Hf2GeSi3 (space group Amm2, no. 38) by ML-r2SCAN → reflectance dip wavelength 572 nm
HfMgCu3Ir2Rh (space group Cmce, no. 64) by ML-r2SCAN → reflectance dip wavelength 534 nm
Tc4Os3Al (space group C2/m, no. 12) by ML-r2SCAN → reflectance dip wavelength 537 nm
Co7Pd2Ru7 (space group P-6m2) by ML-r2SCAN → reflectance dip wavelength 513 nm
AgRhIrAs2 (space group P4/nmm) by ML-r2SCAN → reflectance dip wavelength 533 nm
CaMgPt2Ge2 (space group P-3m1, no. 164) by ML-r2SCAN → reflectance dip wavelength 424 nm
Hf3CP2 (space group P-3m1, no. 164) by ML-r2SCAN → reflectance dip wavelength 565 nm
Ta4MnFe (space group P4/mmm) by ML-r2SCAN → reflectance dip wavelength 514 nm